Cs2SnTe3 [Cmce] by ML-r2SCAN+rVV10 → κL (avg., isotopically pure, 300 K, r2SCAN-BTE) 0.34 W/(m·K)
Zn2Ge2AsP3 [C2] by ML-DFT (r2SCAN) → κL (avg., isotopically pure, 300 K, r2SCAN-BTE) 30.6 W/(m·K)
SrTeO4 [P1] by ML-DFT (r2SCAN) → κL (avg., isotopically pure, 300 K, r2SCAN-BTE) 1.76 W/(m·K)
K2Li6Y6Hf2Sb4S23 [P-1], at 300 K by ML-DFT (r2SCAN) → lattice thermal conductivity without isotope scattering 1.02 W/(m·K)